The following values are all machine-learning estimates of the named functional's results, rather than calculations or measurements. Some random noise has been added.

Q: What is the surrogate HSE06 binding energy for Br occupying one Si site and S at a site normally held by Si on neighbouring sites in silicon (remark: all defects neutral)? A: 2.5 eV.
Within the surrogate r2SCAN+rVV10 approximation, the relaxed work of separation (impurity left on the energetically preferred surface) for the Nb(110)/HfSi2(111) (C49 structure) interface after the addition of O at 1.07 monolayer coverage (remark: this method has passed no lab check, and failed one on pairs that react) takes the value 1.3 J/m2.
Surrogate HSE06 puts the total binding energy for a single CAl3V defect in germanium (remark: all defects neutral) at 1.7 eV.
With the surrogate r2SCAN functional, the bulk-to-interface segregation energy for Hf5Ga3 (relaxed from COD 1523286) on SiGe(110) with As at a site normally held by Si at the interface (remark: an idealized interface) works out to -1.26 eV.
For reference, the surrogate r2SCAN interfacial work of separation (both surfaces relaxed, impurity retained by the one that binds it more strongly) for Bi(0001) bonded to W-ended tungsten carbide-type WC(0001) with 10.3 Cl atoms per square nanometre in between (remark: not checked against measurements) is 0.02 J/m2.
When an interface between Ni2Ge and Si(110) containing one C atom in an interstitial position (remark: an idealized interface) is treated with surrogate r2SCAN, the interface segregation energy (referenced to the dopant inside the semiconductor, negative if the best interface site attracts it) is about -1.9 eV.
Method: surrogate HSE06; property: pair binding energy (energy of the isolated neutral defects minus that of the neutral pair); structure: a vacancy as a nearest neighbour of an extra Ti atom between lattice sites in silicon; value: 3.4 eV.
